| Compound | Symmetry | System | Theory | Remark | Result |
|---|---|---|---|---|---|
| MgAg3In2 | P6/mmm | - | ML-r²SCAN | - | reflectance (450 nm) 73.7 % |
| MgMo3O7 | R-3 | - | ML-r2SCAN+U | - | hole mass (in the ab plane) 6.1 m_e |
| LiAl2PS2 | Cmc21 | evaluated at temperature T = 300 K | ML-r²SCAN | - | lattice thermal diffusivity 15.4 mm²/s |
| HfTe2O8 | P213 | - | ML-r²SCAN | - | largest thickness coupling k2 0.07 % |
| TaTlNiBr2F6 | P21/m | - | ML-r2SCAN+rVV10 | - | volume 18.2 Å³/atom |
| non-crystalline Al0.39In0.25Zn0.25Sn0.11O1.43 | - | - | ML-r2SCAN with HSE06's shift | a learned potential made the glass; this method failed a lab check | refractive index at 633 nm 1.900 |
| Ta2GeSe | Pmn21 | - | ML-r²SCAN | - | highest plasma frequency 2.11 eV |
| Cs2Rb2BeBi2 | R-3m | - | ML-r2SCAN+rVV10 | - | electron mass (in the ab plane) 0.223 m_e |